Estimated by a model fitted to DFT

Q: What does ML-predicted HSE06 give for a nearest-neighbor pair of a beryllium atom at an interstitial site and chlorine on the oxygen site in zincite (ZnO)?
A: The energy gain upon Cl_O(+1) + Be_i(+2) → Cl_O–Be_i(+3) is -1.07 eV.

Task: estimate the estimated HSE06 result for the Te_O-Cu_i complex in monoclinic HfO2.
Answer: binding energy of the complex formed via Te_O(+4) + Cu_i(+2) → Te_O–Cu_i(+6) -1.25 eV

Q: What does ML-predicted HSE06 give for substitutional Pd on the Ge sublattice paired with Sn in place of one Si atom in SiGe, ordered as zinc blende (the real alloy is random) (remark: shallow levels aren't counted)?
A: The transition level below conduction band (+1/0) is 1.03 eV.

Task: estimate the ML-predicted HSE06 result for the Co interstitial directly beside one As atom in place of a host Cd atom in zinc-blende CdTe (F-43m).
Answer: neutral complex dissociation energy 1.15 eV

Task: estimate the ML-estimated HSE06 result for Ga on Zr's site next to Si on O's site in monoclinic ZrO2.
Answer: binding energy (positive if they attract) (Ga_Zr(-1) + Si_O(+4) → Ga_Zr–Si_O(+3)) 3.08 eV

Q: What does ML-predicted HSE06 give for a nearest-neighbor pair of an extra, interstitial Fe atom and a missing Be atom in α-BeO?
A: The pair binding energy (v_Be(0) + Fe_i(+2) → v_Be–Fe_i(+2)) is 4.12 eV.

Q: What does ML-estimated HSE06 give for the nearest-neighbour pair of the Cd-on-In substitution and one Mn atom in an interstitial position in crystalline InGaZnO4, with Ga and Zn ordered in rows?
A: The binding energy of the pair in charge state +1 is 1.2 eV.

Q: What does ML-HSE06 give for Sr on Mg's site next to a vacancy of Mg in periclase (MgO)?
A: The binding energy (positive if they attract) (Sr_Mg(0) + v_Mg(-2) → Sr_Mg–v_Mg(-2)) is 0.45 eV.